Task: estimate the ML-DFT-r2SCAN result for Rb2BaOs2O7 (I4/mmm, tetragonal).
Answer: mh* (ab plane) 1.67 mₑ

Task: estimate the ML-DFT-r2SCAN result for K2SrP2O7 (P42/mnm, tetragonal).
Answer: mh* (ab plane) 4.3 mₑ

Task: estimate the ML-DFT-r2SCAN result for MgZrN2 (I41/amd).
Answer: mh* (ab plane) 0.54 mₑ

Q: What does ML-r2SCAN+rVV10 give for CaZnSbCl (R-3m, rhombohedral)?
A: The mh* (ab plane) is 0.31 mₑ.

Task: estimate the ML-r2SCAN+U+rVV10 result for TlAgMnBr4 (I-4, tetragonal).
Answer: mh* (ab plane) 2.27 mₑ

Task: estimate the ML-DFT-r2SCAN result for K2RbCa3Lu2AlF18 (P-6, hexagonal).
Answer: mh* (ab plane) 32 mₑ

Task: estimate the ML-r2SCAN+U result for LiMn2FeO4 (I-42m, tetragonal).
Answer: mh* (ab plane) 4.6 mₑ

Task: estimate the ML-DFT-r2SCAN result for K2TlSbF6 (R3, rhombohedral).
Answer: mh* (ab plane) 2.45 mₑ

Q: What does ML-r2SCAN+U give for Ni4Ta2O9 (P-3c1, trigonal)?
A: The mh* (ab plane) is 6.6 mₑ.

Task: estimate the ML-r2SCAN+rVV10 result for Sr2CuO2IBr (I4mm, tetragonal).
Answer: mh* (ab plane) 0.37 mₑ

Task: estimate the ML-DFT-r2SCAN result for BaLaAlHfO6 (R3, rhombohedral).
Answer: mh* (ab plane) 2.67 mₑ

Task: estimate the ML-DFT-r2SCAN result for Cd2NiTeO6 (R3, rhombohedral).
Answer: mh* (ab plane) 4.7 mₑ

Task: estimate the ML-DFT-r2SCAN result for Ba3InGaO6 (R-3c, rhombohedral).
Answer: mh* (ab plane) 6.2 mₑ

Q: What does ML-DFT-r2SCAN give for Ni3IO6 (R-3, rhombohedral)?
A: The mh* (ab plane) is 5.6 mₑ.

Q: What does ML-DFT-r2SCAN give for Cs4NaLiBi2F12 (R-3m, rhombohedral)?
A: The mh* (ab plane) is 5.8 mₑ.

Task: estimate the ML-DFT-r2SCAN result for BaScHO2 (P3221, trigonal).
Answer: mh* (ab plane) 3.5 mₑ

Task: estimate the ML-DFT-r2SCAN result for AcSeI (P4/nmm).
Answer: mh* (ab plane) 1.21 mₑ

Task: estimate the ML-DFT-r2SCAN result for Y3BiO6 (R-3, rhombohedral).
Answer: mh* (ab plane) 3.5 mₑ

Q: What does ML-DFT-r2SCAN give for K2RbV3Te3O18 (P-31c, trigonal)?
A: The mh* (ab plane) is 6.9 mₑ.

Q: What does ML-r2SCAN+rVV10 give for InSnF3 (R-3, rhombohedral)?
A: The mh* (ab plane) is 1.50 mₑ.

Q: What does ML-DFT-r2SCAN give for BaSrAg2Se2H2 (P4mm)?
A: The mh* (ab plane) is 0.59 mₑ.

Q: What does ML-DFT-r2SCAN give for K2MgWO2(AsO4)2 (P41212, tetragonal)?
A: The mh* (ab plane) is 18.5 mₑ.

Q: What does ML-r2SCAN+rVV10 give for Rb2RuBr2Cl4 (I4/mmm, tetragonal)?
A: The mh* (ab plane) is 2.92 mₑ.

Task: estimate the ML-DFT-r2SCAN result for Li3LaS3 (R-3).
Answer: mh* (ab plane) 2.43 mₑ

Q: What does ML-r2SCAN+rVV10 give for Sr5Li3Ag2Te5Br5 (R-3m, rhombohedral)?
A: The mh* (ab plane) is 0.53 mₑ.

Q: What does ML-r2SCAN+rVV10 give for InSnSe3 (P-31m)?
A: The mh* (ab plane) is 1.86 mₑ.

Task: estimate the ML-DFT-r2SCAN result for SrY6Ti3B6O24F2 (P3m1).
Answer: mh* (ab plane) 5.9 mₑ

Q: What does ML-DFT-r2SCAN give for Rb2BaMo2O8 (R-3m, rhombohedral)?
A: The mh* (ab plane) is 5.2 mₑ.

Q: What does ML-r2SCAN+rVV10 give for Cs3Y3HfS8 (R-3m, rhombohedral)?
A: The mh* (ab plane) is 0.64 mₑ.

Q: What does ML-DFT-r2SCAN give for Mg2AlSbO6 (R3, rhombohedral)?
A: The mh* (ab plane) is 5.1 mₑ.

Q: What does ML-r2SCAN+rVV10 give for Sr8As5F (I-4, tetragonal)?
A: The mh* (ab plane) is 0.66 mₑ.

Task: estimate the ML-DFT-r2SCAN result for Mg3Pa2Po4Ru (P3).
Answer: mh* (ab plane) 3.9 mₑ